Approximate values from a learned model (not first-principles results)

With ML-HSE06 with spin–orbit coupling, we obtain for the interface of InxAl1−xAs (x = 0.75) with InxAl1−xAs (x = 0.6875) grown on In0.875Al0.125As(001) (remark: this method failed a lab check) an electron barrier from In0.75Al0.25As into In0.6875Al0.3125As of 0.1 eV.
Calculations on Zr2Be5B4 in Fmmm, No. 69 with ML-r²SCAN yield a ΔH_f of -0.4 eV per atom.